We take the ML-estimated Poisson coefficient of Hf3SiC2 to be 0.20.